Approximate values: calculated results with some random noise added.

For reference, the approximate HSE06 hybrid DFT ε(+1/0) − Ev for the As–vacancy complex (As(Si)–Vac(O)) in α-quartz silicon(IV) oxide (P3221) (remark: the host may rearrange around As_Si–v_O(+1)) is about 4.91 eV.
Evaluating the ε(0/-1) − Ev for the N–O complex (N(C)–O(C)) in diamond (carbon) with approximate HSE06 hybrid DFT gives about 4.3 eV.
In this work, the ε(+1/-1) − Ev for the Si–H complex (Si(Zr)–H(i)) in monoclinic zirconium(IV) oxide at the approximate PBE0 level is about 3.68 eV.
The approximate HSE06 hybrid DFT prediction for the ε(+1/0) − Ev of the As–In complex (As(Ga)–In(Ga)) in cubic gallium monoarsenide is about 0.7 eV.
With the approximate HSE06 hybrid DFT functional, the ε(0/-2) − Ev for the Si–vacancy complex (Si(As)–Vac(As)) in zinc-blende gallium monoarsenide works out to about 0.64 eV.
The entry for the N self-interstitial in wurtzite gallium mononitride records the approximate HSE06 hybrid DFT ε(+2/+1) − Ev as about 0.5 eV.
For the P–H complex (P(C)–H(i)) in cubic diamond (carbon), the ε(+1/0) − Ev at the approximate r2SCAN meta-GGA level of theory is 0.66 eV.
Our approximate r2SCAN meta-GGA estimate of the ε(+3/+1) − Ev for the Ca–N complex (Ca(Ga)–N(O)) in beta-gallium sesquioxide (C2/m) (remark: Ca_Ga–N_O(+1) has rearranged away from the named sites; the host may rearrange around Ca_Ga–N_O(+1)) is 0.01 eV.
If approximate HSE06 hybrid DFT is used for the Li–Mg complex (Li(Ga)–Mg(Ga)) in wurtzite gallium mononitride (remark: the host may rearrange around Li_Ga–Mg_Ga(+1); the host may rearrange around Li_Ga–Mg_Ga(0)), the resulting ε(+1/0) − Ev is about 0.05 eV.
When the Mg–Si complex (Mg(Hf)–Si(Hf)) in monoclinic hafnium(IV) oxide (remark: some electrons of Mg_Hf–Si_Hf(-3) may be the host's own; some electrons of Mg_Hf–Si_Hf(-4) may be the host's own; Mg_Hf–Si_Hf(-4) may not be converged) is treated with approximate PBE0, the ε(-3/-4) − Ev is about 6.2 eV.
[approximate HSE06 hybrid DFT] The ε(0/-1) − Ev for the Cu–N complex (Cu(Zn)–N(O)) in B4 zinc monoxide is about 1.13 eV.
The approximate r2SCAN meta-GGA number for the ε(+2/0) − Ev of Se on As's site next to interstitial H in zinc-blende GaAs (F-43m) is about 0.41 eV.
The table lists the approximate HSE06 hybrid DFT ε(0/-1) − Ev for a Hf vacancy defect in ferroelectric orthorhombic hafnium(IV) oxide (remark: v_Hf(0) can rearrange into a lower defect; the host may rearrange around v_Hf(0); the host may rearrange around v_Hf(-1); v_Hf can rearrange into a lower defect) as about 1.65 eV.
